Surrogate-model predictions

[surrogate r2SCAN+rVV10] YSi(111)/Ba3As2O8(01-15) stack (remark: this method failed a lab check: work of separation): work of separation W_sep = 1.16 J/m²
[surrogate r2SCAN+rVV10] CrI3(0001)/ZnWO4(110) stack: work of separation W_sep = 0.35 J/m²
[surrogate r2SCAN+rVV10] Ir3Si4(100)/FeNi(100) stack: work of separation W_sep = 4.2 J/m²
[surrogate r2SCAN+rVV10] hexagonal Co(0001)/Si(110) stack (remark: this method failed a lab check: work of separation): work of separation W_sep = 3.57 J/m²
[surrogate r2SCAN+rVV10] YRh2(100)/YGe3(010) stack: work of separation W_sep = 3.42 J/m²
[surrogate r2SCAN+rVV10] Y4C5(110)/Co2Si(100) stack: work of separation W_sep = 3.42 J/m²
[surrogate r2SCAN+rVV10] Nb4O5(100)/TiRu(100) stack: work of separation W_sep = 4.04 J/m²
[surrogate r2SCAN+rVV10] Zn(0001)/Nb3S4(10-10) stack: work of separation W_sep = 1.42 J/m²